Properties predicted by machine learning:

| Compound | Theory | Density [g/cm³] |
|---|---|---|
| amorphous Si61Sr39 oxynitride with 40% N | an ML model of a learned potential | 3.5 |
| glassy Se-Sb-Te (29 at.% Sb and 16 at.% Te, balance Se) | an ML model of a learned potential | 5.3 |
| glassy Ge-As (36 at.% As, balance Ge) | an ML model of a learned potential | 4.9 |
| amorphous As19Si8Se73 | an ML model of a learned potential | 3.9 |
| amorphous Ge54Ga36S10 | an ML model of a learned potential | 4.7 |
| glassy silicon scandium aluminum oxide (Si0.76Sc0.16Al0.08O1.88) | an ML model of a learned potential | 2.4 |
| amorphous Sr68Si32 oxide | an ML model of a learned potential | 4.0 |
| glassy LaSiTiON (18.9 at.% La, 11.2 at.% Si, 8.5 at.% Ti, 49.2 at.% O and 12.3 at.% N) | an ML model of a learned potential | 5.0 |
| glassy Se-Ge-S-As (21 at.% Ge, 14 at.% S and 12 at.% As, balance Se) | an ML model of a learned potential | 3.7 |
| glassy Se-Si-Te-V (19 at.% Si, 19 at.% Te and 18 at.% V, balance Se) | an ML model of a learned potential | 3.9 |
| glassy Te-As-S (35 at.% As and 10 at.% S, balance Te) | an ML model of a learned potential | 5.2 |
| amorphous Mg45Sc32Te23 oxide | an ML model of a learned potential | 4.0 |